Neural-network predictions for known or invented materials.

crystal & space group & case & functional & remark & result \\
\hline
Sr₂MgTcO₆ & #225 & - & ML-HSE06 & - & estimated band gap 0.84 eV \\
La₂SiO₅ & #36 & (131) facet, from the bulk band edges & ML-HSE06 & - & ionization potential (IP) 6.81 eV \\
NiIrSi₂ & #14 & (012) facet & ML-RPBE & - & Ead of C using RPBE 2.90 eV \\
Ti₅HfN₆ & #12 & - & ML-r²SCAN & - & ρ(300 K) 21.4 micro-ohm cm \\
La₃AuBaS₇ & #173 & - & ML-r2SCAN+rVV10 & - & mh 1.87 m_e \\
crystalline TaScRu₂ on a HfO₂ substrate & - & - & ML-r²SCAN & a learned potential made the glass; this method failed a lab check & eWF 3.80 eV \\
Re(0001) on Ta2Si(112) (CuAl2 structure) & - & - & ML-r2SCAN+rVV10 & this method failed a lab check & W_sep 4.82 J/m2 \\
Tl(0001)/MgTiO₃(0001) & - & - & ML-r2SCAN+rVV10 with HSE06 band edges & - & n-type SBH 1.63 eV \\
C₂₀H₁₇GeN & #2 & carriers: holes & ML-HSE06 with spin-orbit coupling where it matters, averaged at 300 K, over all directions & - & direction-averaged hole mass from HSE06 8.8 m_e \\
Zn₂Rh₃Sn & #166 & - & ML-r²SCAN & - & plasma frequency 4.67 eV \\
crystalline TiHf on an Al₂O₃ substrate & - & - & ML-r²SCAN & a learned potential made the glass; this method failed a lab check & eWF 3.60 eV \\
Ba₄OBr₆ & #186 & (101̄0) facet & ML-r2SCAN+rVV10 & - & ionization potential (IP) 6.15 eV \\
Na₃InSe₃ & #198 & (110) facet & ML-r2SCAN+rVV10 & - & surface formation energy 0.43 J/m2 \\
Ti6P2O & C2/m & (310) surface & ML-r²SCAN & - & r²SCAN adsorption energy of CO -3.65 eV \\
Ti8CaAl5 & I-4 & - & ML-r²SCAN & - & plasma frequency 1.33 eV \\
GaAs–InAlAs (In content 37.5%) heterointerface, (001) orientation, at the in-plane lattice constant of InP & - & - & ML-HSE06 + spin-orbit coupling & this method failed a lab check & valence band discontinuity ΔEv (positive if higher in GaAs) 0.47 eV \\